Estimates, from a fitted model

For each compound: ML-estimated zero-frequency dielectric constant; ML-estimated highest Raman-active frequency [cm^-1]; ML-estimated incompressibility [GPa]; ML-estimated band gap [eV]
LaGa2O5 is 15.1 790 140 4.26
Sr2EuVSe6 is 16.7 290 47 0.72
KNd(MoO4)2 is 10.6 920 65 3.89
K2Ni2Sn6Se6C6O3 is 11.7 1400 22 1.58
Ca3FeO6 is 13.3 700 110 1.18
Ba7P6H4O24 is 8.8 1900 58 7.17
BNaTe2 is 11.2 720 22 1.85
Lu6W2O15 is 18.2 860 160 3.60
BMg2O6P is 6.7 1400 120 7.71
Cs2F4Zn is 7.9 420 29 7.54
O3TbY is 18.0 620 150 5.41
FeGe2O10SSr2 is 9.3 1100 80 3.30
HoO6TaZr is 24.3 850 170 4.51
SrHf0.53Ti0.47O3 is 58 810 160 3.50
AgKO4S is 8.3 1100 42 4.65
CuLiO4Ta is 18.0 830 120 2.48